Machine-learning estimates

ML-r²SCAN run on amorphous cobalt-scandium-boron (75 at.% Co, 9 at.% Sc and 16 at.% B) (remark: a learned potential made the glass) finished: ΔE_form = -0.03 eV per atom
ML-r2SCAN+rVV10 run on amorphous Mg-Sn-Al-O (cation ratio Mg:Sn:Al = 60:29:11) (remark: a learned potential made the glass) finished: ΔE_form = -2.51 eV per atom
ML-r2SCAN+rVV10 run on amorphous Si33.1B6.3O30.3N30.3 (remark: a learned potential made the glass) finished: ΔE_form = -1.86 eV per atom
ML-r2SCAN+rVV10 run on amorphous bismuth-tellurium-selenium (8 at.% Bi, 53 at.% Te and 39 at.% Se) (remark: a learned potential made the glass) finished: ΔE_form = 0.05 eV per atom
ML-r2SCAN+rVV10 run on amorphous niobium-germanium-selenium (37 at.% Nb, 41 at.% Ge and 22 at.% Se) (remark: a learned potential made the glass) finished: ΔE_form = -0.30 eV per atom
ML-r2SCAN+rVV10 run on amorphous (Si0.71Hf0.29)O2 (remark: a learned potential made the glass) finished: ΔE_form = -3.14 eV per atom
ML-r2SCAN+rVV10 run on amorphous Al61Ge19Te20 (remark: a learned potential made the glass) finished: ΔE_form = -0.04 eV per atom
ML-r2SCAN+rVV10 run on amorphous Al31.8Y13.6O27.3N27.3 (remark: a learned potential made the glass) finished: ΔE_form = -2.40 eV per atom
ML-r2SCAN+rVV10 run on amorphous indium-silicon-tellurium-sulfur (32 at.% In, 19 at.% Si, 27 at.% Te and 22 at.% S) (remark: a learned potential made the glass) finished: ΔE_form = -0.26 eV per atom
ML-r2SCAN+rVV10 run on amorphous indium-germanium-tellurium-selenium (18 at.% In, 44 at.% Ge, 23 at.% Te and 15 at.% Se) (remark: a learned potential made the glass) finished: ΔE_form = -0.08 eV per atom
ML-r²SCAN run on amorphous Hf44B44Si12 (remark: a learned potential made the glass) finished: ΔE_form = -0.53 eV per atom
ML-r2SCAN+rVV10 run on amorphous B-Si-Y-Zn-O (cation ratio B:Si:Y:Zn = 44:25:23:8) (remark: a learned potential made the glass) finished: ΔE_form = -2.92 eV per atom
ML-r²SCAN run on amorphous cobalt-gallium-iron-titanium (56 at.% Co, 17 at.% Ga, 14 at.% Fe and 13 at.% Ti) (remark: a learned potential made the glass) finished: ΔE_form = -0.08 eV per atom
ML-r2SCAN+rVV10 run on amorphous Sn72Se15Al13 oxide (remark: a learned potential made the glass) finished: ΔE_form = -1.84 eV per atom
ML-r2SCAN+rVV10 run on amorphous Si34.9Al6.6O15.8N42.7 (remark: a learned potential made the glass) finished: ΔE_form = -1.56 eV per atom
ML-r²SCAN run on amorphous Co41Fe36B23 (remark: a learned potential made the glass) finished: ΔE_form = 0.00 eV per atom